Predictions of a model fitted to DFT for possibly hypothetical materials (not simulated directly).

- Mn(TeO3)2 [No. 14], at 300 kelvin: ML-r²SCAN+U frequency at 50% cumulative lattice thermal conductivity 46 1/cm
- Cu2ScInO4 [P-3m1], at 300 K: ML-DFT-r2SCAN frequency at 50% cumulative lattice thermal conductivity 59 1/cm
- Sr3BiRhSe6 [No. 167], at 300 kelvin: ML-DFT-r2SCAN frequency at 50% cumulative lattice thermal conductivity 36 1/cm
- NaAl4GeTe7Se [No. 2], at 300 kelvin: ML-DFT-r2SCAN frequency at 50% cumulative lattice thermal conductivity 24 1/cm
- Ni2CdSnSe4 [P-1], at 300 K: ML-r²SCAN+rVV10 frequency at 50% cumulative lattice thermal conductivity 31 1/cm
- Ga4Sb3As [No. 1], at 300 kelvin: ML-r²SCAN+rVV10 frequency at 50% cumulative lattice thermal conductivity 41 1/cm
- MgFe3O6 [No. 146], at 300 kelvin: ML-r²SCAN+U frequency at 50% cumulative lattice thermal conductivity 82 1/cm
- AlHSeO3 [No. 19], at 300 kelvin: ML-DFT-r2SCAN frequency at 50% cumulative lattice thermal conductivity 66 1/cm